Surrogate-model predictions for real and hypothetical materials.

Q: What does ML-r2SCAN+rVV10 give for Hf8AsBr8N7 (space group Pmmn, #59)?
A: The effective hole mass is 0.62 m_e.